Surrogate-model predictions

| Crystal | Functional | Remark | W_sep [J/m^2] |
|---|---|---|---|
| hexagonal Pd2Si (11-21) deposited on cubic ScAl3 (111) | ML-r²SCAN+rVV10 | - | 2.91 |
| La(001) on WSi-ended W5Si3(110) (W5Si3 structure) | ML-r²SCAN+rVV10 | this method has passed no lab check, and failed one on pairs that react | 3.02 |
| cubic AgCl (100) deposited on cubic PrN (100) | ML-r²SCAN+rVV10 | - | 0.76 |
| bcc V (100) deposited on antifluorite Ir2P (110) | ML-r²SCAN+rVV10 | - | 5.01 |
| orthorhombic BaZnF4 (010) deposited on rhombohedral RbLaS2 (0001) | ML-r²SCAN+rVV10 | - | 0.19 |
| hexagonal BaAg5 (0001) deposited on bcc Mo (111) | ML-r²SCAN+rVV10 | - | 2.56 |
| orthorhombic V6Si5 (110) deposited on SiO2 (101) (I-42d) | ML-r²SCAN+rVV10 | this method failed a lab check: work of separation | 2.46 |
| orthorhombic KNbO3 (100) deposited on tetragonal PrOI (001) | ML-r²SCAN+rVV10 | - | 0.22 |